A fitted model's guesses for known or invented materials

With ML-DFT-r2SCAN, we obtain for trigonal YSc3Pd8 intermetallic [P3m1, trigonal] an ε2^inter(3 eV) of 13.
Calculations on orthorhombic Zr5C4N [Immm, orthorhombic] with ML-DFT-r2SCAN yield an ε2^inter(3 eV) of 11.
Calculations on tetragonal Sc5Ti6Ga12Rh intermetallic [I4/mmm, tetragonal] with ML-DFT-r2SCAN yield an ε2^inter(3 eV) of 15.
With ML-r2SCAN+rVV10, we obtain for Hg2In5Bi4 [P2/m] an ε2^inter(3 eV) of 11.
Calculations on trigonal rubidium gold oxide Rb9Au3O2 [P-3m1, trigonal] with ML-DFT-r2SCAN yield an ε2^inter(3 eV) of 0.9.
With ML-DFT-r2SCAN, we obtain for MgPd2Sn2 [P-3m1] an ε2^inter(3 eV) of 13.
With ML-DFT-r2SCAN, we obtain for trigonal Pt3Rh2In3 intermetallic [P-3m1, trigonal] an ε2^inter(3 eV) of 10.
With ML-DFT-r2SCAN, we obtain for SrLa11 [P4/mmm] an ε2^inter(3 eV) of 7.4.
Calculations on monoclinic Ca2Fe5Cu3BO16 [Pm, monoclinic] with ML-r2SCAN+U yield an ε2^inter(3 eV) of 5.7.
Calculations on tetragonal hafnium vanadium nitride Hf4VN4 [I4/m, tetragonal] with ML-DFT-r2SCAN yield an ε2^inter(3 eV) of 10.
With ML-DFT-r2SCAN, we obtain for trigonal Sr8Zn3In4Ni4Ag9Ir12 [P3m1, trigonal] an ε2^inter(3 eV) of 11.
Calculations on Er4InAs [P4/mcc] with ML-DFT-r2SCAN yield an ε2^inter(3 eV) of 10.
With ML-DFT-r2SCAN, we obtain for Ba2Sr2Au3 [I213] an ε2^inter(3 eV) of 2.5.
Calculations on rhombohedral Ba2NiAgAl6 intermetallic [R-3m, rhombohedral] with ML-DFT-r2SCAN yield an ε2^inter(3 eV) of 16.
Calculations on B2YZrN4 [P2/m] with ML-DFT-r2SCAN yield an ε2^inter(3 eV) of 1.7.
Calculations on tetragonal uranium copper carbide UCuC2 [P4/nmm, tetragonal] with ML-DFT-r2SCAN yield an ε2^inter(3 eV) of 12.